Surrogate-model predictions

ML-estimated HSE06 gives a nearest-neighbor pair of Zn in place of one In atom and a Li atom occupying a Ga site in In0.5Ga0.5As, with In and Ga in alternate (001) planes (the real alloy is mostly random) a binding energy associated with Li_Ga(0) + Zn_In(-1) + h⁺ → Li_Ga–Zn_In(0) of 0.24 eV.

ML-predicted HSE06 predicts that the P_Hf-Ta_Hf complex in monoclinic HfO2 has a binding energy of the 0 complex of 0.43 eV.

estimated HSE06 predicts that a nearest-neighbor pair of sulfur replacing a nitrogen atom and phosphorus on the gallium site in wurtzite GaN has a fixed-charge binding energy (q = +3) of -1.3 eV.

estimated HSE06 predicts that the F_O-Ta_Hf pair in hafnon, HfSiO4 has a binding energy (Fermi level at the conduction band's bottom) of -0.25 eV.

estimated HSE06 predicts that the Na-on-Ga substitution directly beside the Ni_Ga substitutional defect in β-Ga2O3 has a binding energy for all-neutral constituents of 0.99 eV.

surrogate HSE06 gives C on Al's site next to Li on Al's site in alpha-Al2O3 [R-3c] a binding energy with the Fermi level at the conduction band's bottom of -1.24 eV.

ML-estimated HSE06 gives a single Al atom replacing Zr and the P-on-Zr substitution side by side in HfZrO4 [Pc] (an ordered alloy) a stabilization energy of the pair in Al_Zr(-1) + P_Zr(-3) → Al_Zr–P_Zr(-4) of 0.11 eV.

ML-estimated HSE06 gives the first-neighbour pair formed by the Ni interstitial and Se occupying one O site in bixbyite In2O3 an equilibrium binding energy at mid-gap of 0.22 eV.

ML-predicted HSE06 gives the B_Y-S_O complex in bixbyite Y2O3 a charge-neutral pair binding energy of 1.56 eV.

estimated HSE06 predicts that the In_Si substitutional defect next to Se on the Si sublattice in 4H-SiC has a E_B (neutral) of 2.43 eV.

surrogate HSE06 gives the Y_Ce substitutional defect immediately neighbouring an extra Mn atom between lattice sites in fluorite CeO2 a binding energy (positive if they attract) (between neutral defects) of 2.78 eV.

ML-HSE06 predicts that the Be_B-P_B pair in cubic BAs has a binding energy associated with Be_B(-1) + P_B(0) → Be_B–P_B(-1) of 0.21 eV.

ML-HSE06 gives the Ge-on-Si substitution immediately neighbouring Cu occupying one Si site in α-quartz SiO2 [P3221] a charge-neutral pair binding energy of 0.26 eV.

ML-predicted HSE06 predicts that a complex of carbon substituting for tungsten and substitutional tantalum on the tungsten sublattice in bulk 2H-WSe2 has a binding energy when E_F lies at the valence band's top of 0.37 eV.

surrogate HSE06 predicts that the nearest-neighbour configuration of F at a site normally held by O and the As-on-La substitution in rhombohedral LaAlO3 [R-3c] has a defect-pair binding energy for As_La(-4) + F_O(+1) → As_La–F_O(-3) of 0.97 eV.

surrogate HSE06 predicts that Al on Si's site next to interstitial Cl in diamond cubic Si [Fd-3m] has a binding energy with pair and constituents neutral of 2.07 eV.